## Fe4Ru4Ge4Si (#64)
ML-r2SCAN meta-GGA results
magnetic moment: 0.153 μB per atom